Estimates, from a fitted model

For each compound: ML-estimated band gap [electronvolts]; ML-estimated melting point [K]; ML-estimated room-temperature thermal conductivity [W/(m K)]
TlGaGeS₄: 2.71 999 0.95
Cs₂LiBiI₂Br₄: 2.42 812 0.248
CdIn₁.₆Al₀.₄Te₄: 1.47 1066 1.02
HgAgGeSe: 0.78 728 3.08
TlCuZrS₂.₈₂Se₀.₁₈: 1.13 1209 0.82
Ag₂NdSe₅V: 0.90 1162 0.463
Be₃Li₂Si₃H₄N₈: 5.67 1325 7.0
NdP0.58V0.42O4 (I41/amd): 3.91 1879 4.96